About these data: all values are estimated by a machine-learned model of the named method and are neither calculated nor measured. Some random noise has been added.

For the overall binding energy of a vacancy whose nearest neighbours include two P and two In in diamond-cubic germanium (remark: all defects neutral), surrogate DFT-HSE06 yields 4.62 eV.
Using surrogate DFT-r2SCAN, we find that the minimum segregation energy (interface minus semiconductor interior, at the most favourable site) for substitutional Sb in the interfacial region of LaGe/Si(100) (remark: an idealized interface) is -1.30 eV.
Evaluating the interstitial binding energy (relative to the existing neutral cluster and a distant neutral interstitial, positive if bound) for the vanadium interstitial attached to a vacant site bordered by three Sn in substitutional positions in Si with surrogate DFT-HSE06 gives 2.0 eV.
Note on Pt(111) bonded to ZrO2(210) (polar orthorhombic hafnia type) with 8.6 O atoms per square nanometre in between (remark: this method failed a lab check: a work of adhesion's change between two substrates): relaxed separation work (lower of the values for leaving the impurity on the film or on the substrate) with surrogate r2SCAN+rVV10 is 0.9 J/m².
With exchange and correlation described by surrogate DFT-HSE06, the binding energy (positive if they attract) (between neutral defects) for S on O's site next to interstitial C in cubic Y2O3 (Ia-3) is 0.88 eV.
With exchange and correlation described by surrogate DFT-r2SCAN, the solute segregation energy (energy with the dopant at its preferred interface site less that with it in the semiconductor) for interstitial H at the interface of AuGa on SiGe(110) (remark: an idealized interface) is -1.7 eV.
